Surrogate-model predictions

hexagonal TiB2(0001) on top of zircon-type NbBO4(100)
functional: estimated r²SCAN+rVV10
remark: this method failed a lab check: work of separation
interface separation energy: 3.8 J/m2

rhombohedral InF3(10-14) on top of SiC(111)A (F-43m)
functional: estimated r²SCAN+rVV10
interface separation energy: 3 J/m2

orthorhombic BaAu2P4(011) on top of hexagonal WSe2(0001)
functional: estimated r²SCAN+rVV10
interface separation energy: 0.3 J/m2

tetragonal InGaSb2(100) [zincblende (110)] on top of tetragonal ZnSiAs2(110)
functional: estimated r²SCAN+rVV10
interface separation energy: 0.7 J/m2

cubic BaNbO3(110) on top of monoclinic Nb2O5(001)
functional: estimated r²SCAN+rVV10
remark: this method failed a lab check: work of separation
interface separation energy: 1.6 J/m2

cubic ScS(100) on top of cubic ZnGa2O4(100)
functional: estimated r²SCAN+rVV10
remark: this method failed a lab check: work of separation
interface separation energy: 2.2 J/m2

trigonal Ti2O(01-11) on top of monoclinic Pt3Si(11-1)
functional: estimated r²SCAN+rVV10
interface separation energy: 4 J/m2

trigonal Ta2C(01-11) on top of rhombohedral CuInO2(01-12)
functional: estimated r²SCAN+rVV10
remark: this method failed a lab check: work of separation
interface separation energy: 2.4 J/m2